# Surrogate-model predictions for materials that may not exist (not simulated directly)

[ML-r²SCAN+rVV10] C3H6Te4 (space group P21/c, monoclinic): hole effective mass mp* = 0.9 mₑ
[ML-r²SCAN+U] Si2UNpO6 (space group P-1, triclinic): hole effective mass mp* = 18 mₑ
[ML-r²SCAN+rVV10] amorphous As52Te22S26 (remark: a learned potential made the glass): energy of formation = 0.0 eV atom⁻¹
[ML-HSE06] Cs6ZnBr6Cl2 (space group Fm-3m): predicted bandgap energy = 4.9 eV